* Sr9Ge5 (P63/m), (12-30) surface: ML-r²SCAN ionization energy 2.44 eV
* Ir10V5O24 (P4332), (100) surface: ML-r²SCAN+U ionization energy 5.03 eV
* AgGaGeSnP4 (I-4), (100) surface: ML-r²SCAN+rVV10 ionization energy 5.23 eV
* Gd13Sc3O24 (R-3), (11-20) surface: ML-r²SCAN ionization energy 4.32 eV
* SrCdMg2Te4 (I-42m), (102) surface: ML-r²SCAN+rVV10 ionization energy 5.48 eV
* SrSc2Se3S (Cm), (201) surface: ML-r²SCAN ionization energy 5.70 eV
* K2NiMo2O8 (Cmce), (110) surface: ML-r²SCAN+U ionization energy 6.60 eV
* Bi2TeSe2 (P-3m1), (0001) surface: ML-r²SCAN ionization energy 5.97 eV
* Cd2AgNaB2S6 (P1), (01-2) surface: ML-r²SCAN+rVV10 ionization energy 5.72 eV
* Al4Li2Sr6O15 (R3m), (10-17) surface: ML-r²SCAN+rVV10 ionization energy 4.15 eV
* MoNiBa2O6 (I4/m), (110) surface: ML-r²SCAN ionization energy 4.62 eV
* MgMn2Cl6 (P-3), (0001) surface: ML-r²SCAN+rVV10 ionization energy 7.18 eV
* zinc tungstate (P2/c), (010) surface: ML-r²SCAN+U+rVV10 ionization energy 7.54 eV
* BeMgSi2As4 (I-4), (100) surface: ML-r²SCAN ionization energy 4.98 eV
* Hf2Sr5N6 (C2/c), (010) surface: ML-r²SCAN+rVV10 ionization energy 2.29 eV
* V3AlMg2Ag2O12 (Cc), (010) surface: ML-PBEsol ionization energy 6.36 eV
* Tl3HgI5 (I4/mcm), (111) surface: ML-r²SCAN ionization energy 5.91 eV
* SnCdRbCsTe4 (I222), (110) surface: ML-r²SCAN+rVV10 ionization energy 3.46 eV
* MnCs2Se2 (Ibam), (100) surface: ML-r²SCAN ionization energy 2.61 eV
* CaLa2O4 (Cmce), (100) surface: ML-r²SCAN+rVV10 ionization energy 5.14 eV
* TiAlGaO5 (P21/c), (001) surface: ML-r²SCAN ionization energy 7.24 eV
* LiB3O2N2 (P-4m2), (001) surface: ML-r²SCAN ionization energy 3.90 eV
* KH2Cl3 (C2/c), (001) surface: ML-r²SCAN ionization energy 7.62 eV
* HCo2BO4 (I-42m), (102) surface: ML-r²SCAN ionization energy 4.80 eV
* AsIO5 (Cc), (31-1) surface: ML-r²SCAN ionization energy 7.74 eV
* Pb2AlNbO6 (Fm-3m), (11-20) surface: ML-r²SCAN ionization energy 6.33 eV
* NbMnTe (F-43m), (210) surface: ML-r²SCAN ionization energy 3.77 eV
* MgCa2S3 (R32), (10-11) surface: ML-r²SCAN+rVV10 ionization energy 5.34 eV
* EuP6N12H4 (Fmm2), (010) surface: ML-r²SCAN ionization energy 3.27 eV
* Mg2SnO4 (Pbam), (010) surface: ML-r²SCAN ionization energy 6.51 eV
* CaZrF6 (Fm-3m), (100) surface: ML-r²SCAN ionization energy 9.88 eV
* SrZrP2O8 (P-1), (001) surface: ML-r²SCAN+rVV10 ionization energy 7.86 eV